Estimates for ideal, clean interfaces

| Compound | Method | Remark | Work of separation [J/m²] |
|---|---|---|---|
| cubic NbN(100)/tetragonal Cu2CdSiTe4(103) | ML-estimated r2SCAN+rVV10 | this method failed a lab check: work of separation | 1 |
| cubic ScPt3(100)/NaCl-type NdTe(100) | ML-estimated r2SCAN+rVV10 | - | 2.6 |